Estimated by a model fitted to DFT

surrogate r2SCAN+rVV10 run on TiN (001)/PbWO₄ (101) interface (remark: this method failed a lab check: a work of adhesion's change between two substrates) finished: work of separation = 1 J m-2
surrogate r2SCAN+rVV10 run on I4/mmm Ca4P2O(101) on P3121 BeF2(10-10) finished: work of separation = 1.1 J m-2
surrogate r2SCAN+rVV10 run on orthorhombic Sr₂SnS₄ (010) covered by orthorhombic Ca₂Ge (001) finished: work of separation = 1.3 J m-2
surrogate r2SCAN+rVV10 run on CsCl-type TbZn (111) covered by cubic TiRu (100) finished: work of separation = 4 J m-2
surrogate r2SCAN+rVV10 run on trigonal CaMg₂Bi₂ (0001) covered by orthorhombic SrRuO₃ (010) (remark: this method failed a lab check: work of separation) finished: work of separation = 2.5 J m-2
surrogate r2SCAN+rVV10 run on Be (0001)/ThO₂ (111) interface (remark: this method failed a lab check: a work of adhesion's change between two substrates) finished: work of separation = 1 J m-2
surrogate r2SCAN+rVV10 run on tetragonal Bi₂OS₂ (001) covered by orthorhombic SrRuO₃ (010) (remark: this method failed a lab check: work of separation) finished: work of separation = 1.8 J m-2
surrogate r2SCAN+rVV10 run on orthorhombic Cu₂GeTe₃ (121) covered by orthorhombic Co₂Si (001) finished: work of separation = 2.4 J m-2
surrogate r2SCAN+rVV10 run on L12 NbIr₃ (110) covered by monoclinic Pt₃Si (111̄) finished: work of separation = 4.4 J m-2
surrogate r2SCAN+rVV10 run on P63/mmc Cd(0001) on Pnma Pd3B(001) finished: work of separation = 2.3 J m-2
surrogate r2SCAN+rVV10 run on tetragonal CaO₂ (001) covered by hexagonal PdTe (101̄0) (remark: this method failed a lab check: work of separation) finished: work of separation = 0.3 J m-2
surrogate r2SCAN+rVV10 run on Fm-3m BaF2(111) on R-3m Al4C3(0001) finished: work of separation = 0.6 J m-2
surrogate r2SCAN+rVV10 run on hexagonal SrPd₅ (112̄1) covered by α-V₂C (010) finished: work of separation = 3.8 J m-2
surrogate r2SCAN+rVV10 run on AlB2-type YSi₂ (101̄1) covered by orthorhombic IrSi (101) finished: work of separation = 2.6 J m-2
surrogate r2SCAN+rVV10 run on Cd (0001)/Cu₂O (111) interface (remark: this method failed a lab check: a work of adhesion's change between two substrates) finished: work of separation = 1.2 J m-2
surrogate r2SCAN+rVV10 run on spinel ZnRh₂O₄ (110) covered by bcc V (110) (remark: this method failed a lab check: work of separation) finished: work of separation = 5.4 J m-2
surrogate r2SCAN+rVV10 run on Fm-3m Co2FeAl(110) on Pm-3m ScPt3(110) finished: work of separation = 4.6 J m-2
surrogate r2SCAN+rVV10 run on Li (110)/MgB₂ (101̄1) interface (remark: this method has passed no lab check, and failed one on pairs that react) finished: work of separation = 1.8 J m-2
surrogate r2SCAN+rVV10 run on cubic BAs (111)B covered by cubic RhSi (111) (remark: this method failed a lab check: work of separation) finished: work of separation = 3.2 J m-2
surrogate r2SCAN+rVV10 run on cubic CoSi (100) covered by cubic Nb₃Al₂C (100) finished: work of separation = 3.6 J m-2
surrogate r2SCAN+rVV10 run on Fm-3m HoAs(100) on P4/nmm LiOH(001) (remark: this method failed a lab check: work of separation) finished: work of separation = 0.5 J m-2
surrogate r2SCAN+rVV10 run on hexagonal Nb₂GaC (0001) covered by tetragonal NbAs (103) finished: work of separation = 3.8 J m-2
surrogate r2SCAN+rVV10 run on orthorhombic CaTi₂O₄ (010) covered by D0a TaNi₃ (010) finished: work of separation = 2.9 J m-2
surrogate r2SCAN+rVV10 run on CuAu (101)/Si-terminated Mo₃Si (110) interface (remark: this method has passed no lab check, and failed one on pairs that react) finished: work of separation = 2.9 J m-2
surrogate r2SCAN+rVV10 run on rhombohedral RhF₃ (011̄2) covered by cubic YIr₂ (110) (remark: this method failed a lab check: work of separation) finished: work of separation = 3.4 J m-2
surrogate r2SCAN+rVV10 run on CoAl (110)/NbB (111) interface (remark: this method has passed no lab check, and failed one on pairs that react) finished: work of separation = 4.1 J m-2
surrogate r2SCAN+rVV10 run on cubic ZnSe (100) covered by cubic AlP (110) finished: work of separation = 1.1 J m-2
surrogate r2SCAN+rVV10 run on tetragonal AlInAs₂ (001) [zincblende (100)] covered by hexagonal Sr (101̄1) (remark: this method failed a lab check: work of separation) finished: work of separation = 1.6 J m-2
surrogate r2SCAN+rVV10 run on Heusler Co₂MnSn (100) covered by A15 Nb₃Au (100) finished: work of separation = 4.5 J m-2
surrogate r2SCAN+rVV10 run on monoclinic Ta₂Se₃ (101̄) covered by bcc Ta (100) finished: work of separation = 2.3 J m-2
surrogate r2SCAN+rVV10 run on Pmmn Cu3Ge(001) on Pnma HfSi(210) finished: work of separation = 2.3 J m-2
surrogate r2SCAN+rVV10 run on orthorhombic Ir₂Si (001) covered by hexagonal TiB₂ (0001) finished: work of separation = 5.8 J m-2